ML-r²SCAN gives the (101̄2) V₂Hf₃Si₃ surface (space group P6₃/mcm) a workfunction of 4.12 eV.

ML-r2SCAN+rVV10 gives the (010) Ca₃Sb₂O surface (space group Pbam) a workfunction of 2.02 eV.

ML-r²SCAN predicts that the (112) Cr₄PdIr₃ surface (space group I4/mmm) has a workfunction of 4.33 eV.

ML-r2SCAN+rVV10 gives the (105) In₄Au₅ surface (space group I4/mmm) a workfunction of 4.42 eV.

ML-r²SCAN predicts that the (023) Y₂V₁₄SbS₁₇ surface (space group Cmme) has a workfunction of 4.37 eV.

ML-r²SCAN gives the (01-18) surface of Hf2W3Re (space group R-3m) a workfunction of 4.05 eV.

ML-r2SCAN+rVV10 predicts that the (100) Zn₄LaTi₅O₁₅ surface (space group C2/m) has a workfunction of 3.44 eV.

ML-r²SCAN gives the (0001) Ti₄Ni₂O surface (space group R3m) a workfunction of 3.98 eV.

ML-r²SCAN gives the (101̄1) AuAl₂B₆ surface (space group P6/mmm) a workfunction of 4.64 eV.

ML-r2SCAN+rVV10 gives the (113) surface of Pd7S2 (space group P21/c) a workfunction of 5.18 eV.

ML-r²SCAN gives the (303̄2) VScGa surface (space group P6̄2m) a workfunction of 3.76 eV.

ML-r²SCAN predicts that the (202̄1) SrPt₆Si₄ surface (space group P3̄m1) has a workfunction of 4.14 eV.